| Compound | Symmetry | System | Functional | Remark | (0/−) charge transition level above the VBM [eV] |
|---|---|---|---|---|---|
| monoclinic Sr2InTaS6 | C2/m | Ta-site Co | ML-r²SCAN with HSE06 band edges | further charges may be stable | 0.5 |
| tetragonal Ga2TeS2 | I41md | S-site N | ML-HSE06 | further charges may be stable | 0.7 |
| orthorhombic NdYSc2O6 | Pmc21 | Sc-on-Nd antisite | ML-r²SCAN with HSE06 band edges | further charges may be stable; 4f levels left out | 5.4 |
| cubic ZrPtSn | F-43m | Zr-site N | ML-HSE06 | further charges may be stable | 0.5 |
| tetragonal Ag2CdGeTe4 | I-42m | Ge-site W | ML-r²SCAN+rVV10 with HSE06 band edges | further charges may be stable | 0.7 |
| monoclinic TiO2 (titanium(IV) oxide) | P21/c | Ti-site Nb | ML-HSE06 | further charges may be stable | 3.7 |
| Sr2MgC6O6N6 | R-3 | O vacancy | ML-HSE06 | further charges may be stable | 5.2 |
| orthorhombic MgSnAsP | I212121 | P-site O | ML-r²SCAN+rVV10 with HSE06 band edges | further charges may be stable | 0.9 |
| monoclinic C8H7N3 | P21/c | N vacancy | ML-DD-RSH-CAM | further charges may be stable | 3.5 |
| rhombohedral GeTe (germanium(II) telluride) | R3m | Ge-site Ga | ML-r²SCAN+rVV10 with HSE06 band edges | further charges may be stable | 0.1 |
| monoclinic La2Pd4O11 | C2/c | Pd-on-La antisite | ML-HSE06 | further charges may be stable | 1.0 |
| tetragonal Ag2GaAlS4 | I-4 | S-site N | ML-DD-RSH-CAM | further charges may be stable | 1.1 |